Estimated by a model fitted to DFT

Within estimated HSE06, the H_i-Li_i pair in 2H-MoS2 in P63/mmc is found to have an energy released by the reaction H_i(+1) + Li_i(+1) → H_i–Li_i(+2) of -0.33 eV.
Al on Si's site next to Hf on Si's site in silicon was studied in ML-predicted HSE06, where its binding energy (positive if they attract) (Al_Si(-1) + Hf_Si(0) + 2 h⁺ → Al_Si–Hf_Si(+1)) equals 0.43 eV.
Within surrogate HSE06, an As_Al substitution next to germanium on the aluminum site in cubic AlAs is found to have a binding energy (positive if they attract) (As_Al(0) + Ge_Al(+1) → As_Al–Ge_Al(+1)) of 0.12 eV.
Within surrogate HSE06, substitutional Ca on the Al site immediately neighbouring one La atom in place of a host Al atom in wurtzite AlN in P63mc (remark: shallow levels aren't counted) is found to have a thermodynamic charge transition level (0/-1) from the valence band of 1.26 eV.
Within estimated HSE06, Te at an O site beside Li on the Sn site in tetragonal SnO (remark: shallow levels aren't counted) is found to have a transition level for 0/-1 relative to the VBM of 0.4 eV.
Carbon replacing an oxygen atom paired with a Mn_Al substitution in α-Al2O3 was studied in ML-predicted HSE06 (remark: shallow levels aren't counted), where its thermodynamic -2/-3 level above the valence band equals 6.11 eV.
The nearest-neighbour configuration of one Ge atom in place of a host Be atom and C at a site normally held by O in wurtzite BeO was studied in surrogate HSE06, where its binding energy of the -2 complex equals 1.71 eV.
Within ML-predicted HSE06, Sn on La's site next to interstitial Na in hexagonal La2O3 is found to have a binding energy (positive if they attract) (Sn_La(-3) + Na_i(+1) → Sn_La–Na_i(-2)) of 0.88 eV.